Surrogate-model predictions

face-centered cubic Au(110)/cubic SrPd₂(111) was studied in surrogate r²SCAN+rVV10, where its work of separation equals 2.38 J/m^2. rhombohedral CuAlO₂(011̄2)/α-Ge₃N₄(101̄0) was studied in surrogate r²SCAN+rVV10, where its work of separation equals 1.39 J/m^2. Within surrogate r²SCAN+rVV10, cubic RuAl(110)/tetragonal Sr₂Nb₅O₉(001) is found to have a work of separation of 1.85 J/m^2. tetragonal Mo₅Ge₃(110)/hexagonal Ru(101̄0) was studied in surrogate r²SCAN+rVV10, where its work of separation equals 4.78 J/m^2. rhombohedral La₄Ti₃O₁₂(0001)/orthorhombic BiNbO₄(010) was studied in surrogate r²SCAN+rVV10, where its work of separation equals 1.01 J/m^2. body-centered cubic Mo(110)/orthorhombic NiGe(011) was studied in surrogate r²SCAN+rVV10, where its work of separation equals 3.39 J/m^2. Within surrogate r²SCAN+rVV10, rhombohedral CaCO₃(101̄1)/orthorhombic SnWO₄(010) is found to have a work of separation of 0.59 J/m^2. Within surrogate r²SCAN+rVV10, P6/mmm YCu5(10-10) on P63/mmc Hf(10-10) is found to have a work of separation of 3.8 J/m^2.